Machine-learning estimates, not calculations

Q: What does estimated r²SCAN+rVV10 give for Im-3m Fe(100) on I4/mcm Ba3TiS5(001) (remark: this method failed a lab check: work of separation)?
A: The work of separation is 0.64 J/m².

Task: estimate the estimated r²SCAN+rVV10 result for CsS(010) with a Ru(10-11) overlayer (remark: this method failed a lab check: work of separation).
Answer: work of separation 1.57 J/m²

Q: What does estimated r²SCAN+rVV10 give for Fm-3m HgPo(110) on P63/mmc Hf3Al3C5(0001)?
A: The work of separation is 2.22 J/m².

Task: estimate the estimated r²SCAN+rVV10 result for TbAs(100) with a Sr(10-11) overlayer.
Answer: work of separation 1.37 J/m²